Learned estimates of DFT results for possibly hypothetical materials (not simulated directly).

According to ML-r2SCAN, intermetallic Sr4In5Sn2 [P2/m, #10] has an avg. Im ε_inter for λ from 800 to 2500 nm of 32.6. At the ML-r2SCAN level, the tungsten nickel silicide W2NiSi [Amm2, #38] shows an avg. Im ε_inter for λ from 800 to 2500 nm of 41.4. According to ML-r2SCAN, the scandium aluminum carbide Sc4AlC3 [P63/mmc, #194] has an avg. Im ε_inter for λ from 800 to 2500 nm of 15.9. At the ML-r2SCAN level, intermetallic AlZnNiPd [Pm, #6] shows an avg. Im ε_inter for λ from 800 to 2500 nm of 14.1.